formula & space group & method & shear modulus [GPa] \\
\hline
Nb$_4$CN$_2$ & No. 10 & ML-DFT (PBEsol) & 150 \\
Sc$_6$Ir$_7$In$_{16}$ & No. 225 & ML-r2SCAN meta-GGA & 36.7 \\
MgNb$_4$C$_4$ & No. 26 & ML-r2SCAN meta-GGA & 132 \\
Ba$_6$Ca$_{21}$O$_{26}$ & No. 225 & ML-r2SCAN meta-GGA & 60 \\
Ag$_2$GaCr$_2$ & No. 166 & ML-r2SCAN meta-GGA & 41.6 \\
HgZn$_2$Te$_2$Se & No. 36 & ML-r2SCAN+rVV10 & 20.8 \\
TlBi4O4F2 & P4/mmm & ML-r2SCAN meta-GGA & 16.2 \\
AcMn3In4Ga6Se19 & F-43m & ML-r2SCAN meta-GGA & 19.7 \\
Be$_2$Cu$_2$Si$_3$Pt$_2$ & No. 160 & ML-r2SCAN meta-GGA & 46.1 \\
Sr$_5$Re$_4$Mo$_6$O$_{30}$ & No. 225 & ML-r2SCAN meta-GGA & 103 \\
C$_4$O$_8$Hg$_8$Br$_4$ & No. 14 & ML-r2SCAN+rVV10 & 9.6 \\
GdHf$_2$Ni$_6$N$_6$ & No. 59 & ML-r2SCAN meta-GGA & 87 \\